ML-r²SCAN+rVV10 predicts that RuRh3In4 (P4/mmm) has an unscreened plasma frequency of 4.3 eV.
ML-r2SCAN gives Y6Ta2Nb4Si2Bi3C4 (Cmcm, #63) an unscreened plasma frequency of 2.2 eV.
ML-r²SCAN+rVV10 predicts that Ba3Ga2As4 (C2/m, #12) has an unscreened plasma frequency of 0.7 eV.
ML-r2SCAN predicts that MoGaGe (P6122) has an unscreened plasma frequency of 3.1 eV.
ML-r2SCAN gives Ga6SnS2 (Cm) an unscreened plasma frequency of 2.7 eV.
ML-r2SCAN gives TiAsC2 (P4/mmm, #123) an unscreened plasma frequency of 6.2 eV.
ML-r2SCAN predicts that SbCo4Sc3 (I4/mmm, #139) has an unscreened plasma frequency of 3.2 eV.
ML-r²SCAN+rVV10 gives Y4AsS2 (C2/m, #12) an unscreened plasma frequency of 2.4 eV.
ML-r2SCAN gives CaAuAl (C2/m, #12) an unscreened plasma frequency of 4.4 eV.
ML-r2SCAN gives Rh3Sb2S2 (C2/m) an unscreened plasma frequency of 2.4 eV.
ML-r2SCAN gives Mg26TiAl7In3 (Pm-3m, #221) an unscreened plasma frequency of 3.4 eV.
ML-r2SCAN gives BaSr2La7Zn3Cu3 (R3m, #160) an unscreened plasma frequency of 1.9 eV.
ML-r2SCAN predicts that AlCoIn2 (P4/mmm, #123) has an unscreened plasma frequency of 4.3 eV.
ML-r2SCAN predicts that Y2Rh2ZnAl (P4/mmm, #123) has an unscreened plasma frequency of 4.2 eV.
ML-r2SCAN predicts that Ga2Ag3Ge2 (C2/m, #12) has an unscreened plasma frequency of 5.8 eV.
ML-r²SCAN+U predicts that Ba4Bi3FeO12 (Pm, #6) has an unscreened plasma frequency of 1.9 eV.
ML-r2SCAN gives Hf2Mg2In2Ga3Pd7 (F-43m, #216) an unscreened plasma frequency of 4.1 eV.
ML-r2SCAN predicts that Hf8Sc4Co3Cu6 (P63mc, #186) has an unscreened plasma frequency of 1.6 eV.
ML-r2SCAN gives Fe6SnGe (Cmmm) an unscreened plasma frequency of 4.9 eV.
ML-r2SCAN predicts that La8Co3Cu3Pd4 (P-3m1, #164) has an unscreened plasma frequency of 2.2 eV.
ML-r2SCAN predicts that Ba3Hf2ZrSb3As3 (C2/m, #12) has an unscreened plasma frequency of 1.8 eV.
ML-r2SCAN gives BaW3Bi3 (P63/m) an unscreened plasma frequency of 2.4 eV.
ML-r²SCAN+rVV10 predicts that GaSn5Se3S3 (P1, #1) has an unscreened plasma frequency of 2.3 eV.
ML-r2SCAN predicts that Ta2Cr3Mn (R-3m, #166) has an unscreened plasma frequency of 3.5 eV.